Estimated by a model fitted to DFT

ML-estimated HSE06 predicts that S on O's site next to Y on Ti's site in anatase TiO2 (space group I41/amd) has a pair binding energy (S_O (q = +8) + Y_Ti (q = -1) ⇌ (S_O-Y_Ti) (q = +7), energy released on pairing) of 0.84 eV.
estimated HSE06 predicts that a nearest-neighbor Clᵢ–Ag_Al pair in α-Al₂O₃ has a pair binding energy (Ag_Al (q = +1) + Clᵢ (q = +1) ⇌ (Ag_Al-Clᵢ) (q = +2), energy released on pairing) of 0.82 eV.
estimated HSE06 predicts that a nearest-neighbor Te_O–Al_Hf pair in baddeleyite-type HfO₂ has a pair binding energy (neutral pair from neutral constituents, energy released on pairing) of 3.03 eV.
surrogate HSE06 gives interstitial Li next to interstitial Na in α-quartz SiO2 (space group P3221) a pair binding energy (Liᵢ (q = -1) + Naᵢ (q = +1) ⇌ (Liᵢ-Naᵢ) (q = 0), energy released on pairing) of 2.18 eV.
ML-estimated HSE06 predicts that a nearest-neighbor Crᵢ–As_C pair in 4H-SiC has a pair binding energy (neutral pair from neutral constituents, energy released on pairing) of 0.88 eV.
estimated HSE06 gives a nearest-neighbor Ti_Mo–Li_Mo pair in 2H-MoS₂ (space group P6₃/mmc, #194) a pair binding energy (EF at the CBM, energy released on pairing) of -1.42 eV.
surrogate HSE06 gives a nearest-neighbor Feᵢ–Sn_In pair in bixbyite In₂O₃ a pair binding energy (Sn_In (q = +1) + Feᵢ (q = 0) ⇌ (Sn_In-Feᵢ) (q = +1), energy released on pairing) of -0.02 eV.
estimated HSE06 predicts that B on In's site next to Be on In's site in zinc-blende InP (space group F-43m) has a pair binding energy (B_In (q = 0) + Be_In (q = -1) ⇌ (B_In-Be_In) (q = -1), energy released on pairing) of -0.16 eV.
estimated HSE06 gives a nearest-neighbor Y_Ga–Si_Ga pair in zinc-blende GaP a pair binding energy (neutral pair from neutral constituents, energy released on pairing) of 0.11 eV.
surrogate HSE06 predicts that a nearest-neighbor Coᵢ–V_O pair in rhombohedral LaAlO₃ has a pair binding energy (V_O (q = 0) + Coᵢ (q = +1) ⇌ (V_O-Coᵢ) (q = +1), energy released on pairing) of 1.14 eV.
ML-predicted HSE06 predicts that Ag on Hf's site next to Si on Hf's site in HfZrO4 (space group Pc) (an ordered alloy) has a pair binding energy (Ag_Hf (q = 0) + Si_Hf (q = +1) ⇌ (Ag_Hf-Si_Hf) (q = +1), energy released on pairing) of 0.81 eV.
ML-predicted HSE06 predicts that Y on Zn's site next to interstitial Fe in zinc-blende ZnS (space group F-43m) has a pair binding energy (Y_Zn (q = +1) + Feᵢ (q = +1) ⇌ (Y_Zn-Feᵢ) (q = +2), energy released on pairing) of -0.28 eV.
ML-predicted HSE06 predicts that a nearest-neighbor Ge_Al–Fe_Al pair in w-AlN has a pair binding energy (neutral pair from neutral constituents, energy released on pairing) of 2.46 eV.
surrogate HSE06 gives a nearest-neighbor Liᵢ–Ga_N pair in wurtzite GaN (space group P6₃mc, #186) a pair binding energy (Ga_N (q = +4) + Liᵢ (q = +1) ⇌ (Ga_N-Liᵢ) (q = +5), energy released on pairing) of -1.25 eV.
estimated HSE06 predicts that a nearest-neighbor V_Ge–C_Ge pair in hexagonal GeO₂ has a pair binding energy (Fermi level at the host's own trapped hole's level, energy released on pairing) of 1.67 eV.
surrogate HSE06 predicts that a nearest-neighbor P_O–Br_O pair in β-Ga₂O₃ has a pair binding energy (neutral pair from neutral constituents, energy released on pairing) of 2.11 eV.
surrogate HSE06 gives a nearest-neighbor Naᵢ–Re_B pair in zinc-blende BAs a pair binding energy (Re_B (q = 0) + Naᵢ (q = +1) ⇌ (Re_B-Naᵢ) (q = +1), energy released on pairing) of 0.45 eV.
ML-predicted HSE06 gives a nearest-neighbor Oᵢ–V_N pair in beta-Si₃N₄ a pair binding energy (V_N (q = +1) + Oᵢ (q = -2) ⇌ (V_N-Oᵢ) (q = -1), energy released on pairing) of 4.12 eV.
ML-predicted HSE06 predicts that a nearest-neighbor Cuᵢ–S_O pair in monoclinic ZrO₂ (space group P2₁/c, #14) has a pair binding energy (S_O (q = +2) + Cuᵢ (q = +2) ⇌ (S_O-Cuᵢ) (q = +4), energy released on pairing) of -0.39 eV.
ML-estimated HSE06 predicts that S on C's site next to Te on C's site in C (space group Fd-3m) has a pair binding energy (S_C (q = +1) + Te_C (q = +2) ⇌ (S_C-Te_C) (q = +3), energy released on pairing) of -2.18 eV.
ML-predicted HSE06 predicts that P on Sr's site next to a vacancy of Ti in tetragonal SrTiO3 (space group I4/mcm) has a pair binding energy (neutral pair from neutral constituents, energy released on pairing) of 3.63 eV.
ML-HSE06 gives a nearest-neighbor Ge_Mg–F_O pair in MgO (space group Fm3̄m, #225) a pair binding energy (EF at midgap, energy released on pairing) of -0.97 eV.
ML-estimated HSE06 gives a nearest-neighbor V_O–Cd_Zn pair in InGaZnO₄ (space group P2/m, #10) (ordered alloy structure) a pair binding energy (EF at midgap, energy released on pairing) of 0.06 eV.
ML-HSE06 predicts that a nearest-neighbor Sb_Si–Cr_Ge pair in zinc-blende SiGe (space group F4̄3m, #216) (ordered alloy structure) has a pair binding energy (Cr_Ge (q = 0) + Sb_Si (q = +1) ⇌ (Cr_Ge-Sb_Si) (q = +1), energy released on pairing) of 0.48 eV.